Values estimated by a neural network (not simulated directly):

Calculations on Nb and Ti on each other's sites in Ti3NbN4 (Pm-3m) (charge: 0) with ML-r2SCAN meta-GGA yield a site-exchange energy for two neighboring atoms of -0.1 eV.
With an ML model of a learned potential, we obtain for amorphous SrSiTaOx (Sr:Si:Ta = 36:34:30) a dens. of 4.9 g/cc.
With ML-r2SCAN+rVV10, we obtain for GdFeO3-type SrRuO3 (100) on delafossite PtCoO2 (0001) (remark: this method failed a lab check) an ideal work of separation (W_sep) of 4.2 J/m^2.
Calculations on hexagonal Nb3Te4 (11-20)/zircon-type CaCrO4 (110) with ML-r2SCAN+rVV10 with HSE06 band edges (remark: this method failed a lab check) yield an n-type Schottky barrier of 0.3 eV.
With ML-r2SCAN meta-GGA, we obtain for the neutral Va_O defect in strontium chromite (SrCrO3) (Pm-3m) (O-rich chemical potentials) an E_f of 2.3 eV.
With ML-r2SCAN+U+rVV10, we obtain for O13 Te3 Ti2 (Aem2) a modulus of elasticity in shear of 77 GPa.
Calculations on CuZn (110)/ZrNCl monolayer with ML-r2SCAN+rVV10 with HSE06 band edges (remark: this method failed a lab check) yield an n-type Schottky barrier of 0.3 eV.
Calculations on face-centered cubic Pd (110)/t-HfO2 (100), coincidence cell 4 with ML-r2SCAN+rVV10 with HSE06 band edges (remark: this method failed a lab check) yield an n-type Schottky barrier of 3.2 eV.